Formula & Method & Remark & per-atom formation energy [eV atom⁻¹] \\
\hline
amorphous Si$_{86}$Hf$_{8}$C$_{6}$ (1.791 g/cm3) & ML-r²SCAN+rVV10 & a learned potential made the glass & 0.31 \\
amorphous Sc$_{2}$O$_{3}$–SiO$_{2}$–HfO$_{2}$ (42.9 mol% Sc$_{2}$O$_{3}$, 28.6 mol% SiO$_{2}$, 28.6 mol% HfO$_{2}$) & ML-r²SCAN+rVV10 & a learned potential made the glass & -3.60 \\
amorphous Ti52Si48 oxynitride with 18% N & ML-r²SCAN+rVV10 & a learned potential made the glass & -2.75 \\
amorphous S$_{43}$Ge$_{26}$Se$_{18}$In$_{13}$ & ML-r²SCAN+rVV10 & a learned potential made the glass & -0.35 \\
amorphous Te$_{41}$Si$_{38}$Ge$_{14}$Ca$_{7}$ & ML-r²SCAN+rVV10 & a learned potential made the glass & -0.06 \\
amorphous Co$_{58}$Mo$_{31}$W$_{6}$Ta$_{5}$ & ML-DFT-r2SCAN & a learned potential made the glass & 0.22 \\
amorphous Si$_{54}$H$_{40}$Mo$_{6}$ (2.000 g/cm3) & ML-r²SCAN+rVV10 & a learned potential made the glass & 0.14 \\
amorphous TiO$_{2}$-Ta$_{2}$O$_{5}$ (molar ratio 86.4:13.6) & ML-r²SCAN+rVV10 & a learned potential made the glass & -3.22 \\
amorphous ZnO-In$_{2}$O$_{3}$-SnO$_{2}$ (15.9 mol% SnO$_{2}$ and 13.6 mol% In$_{2}$O$_{3}$, balance ZnO) & ML-r²SCAN+rVV10 & a learned potential made the glass & -1.65 \\
amorphous Ta75Si20Al5 oxide & ML-r²SCAN+rVV10 & a learned potential made the glass & -3.02 \\
amorphous La64Ti31Al4Hf1 oxide & ML-r²SCAN+rVV10 & a learned potential made the glass & -3.65 \\
amorphous Ge$_{39}$Si$_{32}$Te$_{29}$ & ML-r²SCAN+rVV10 & a learned potential made the glass & 0.13 \\